Calculated results with some random noise added

Q: What does approximate HSE give for an indium–magnesium defect pair (In_Hf–Mg_Hf) in monoclinic HfO₂ (remark: the host may rearrange around In_Hf–Mg_Hf(+2); the host may rearrange around In_Hf(+1); the host may rearrange around Mg_Hf(+1))?
A: The binding energy (positive if they attract) (In_Hf(+1) + Mg_Hf(+1) → In_Hf–Mg_Hf(+2)) is 0.86 eV.

Task: estimate the approximate HSE result for a carbon–gallium defect pair (C_O–Ga_In) in c-In₂O₃ (remark: C_O–Ga_In(+6) may not be converged; C_O(+6) may not be converged).
Answer: binding energy (positive if they attract) (C_O(+6) + Ga_In(0) → C_O–Ga_In(+6)) 1.85 eV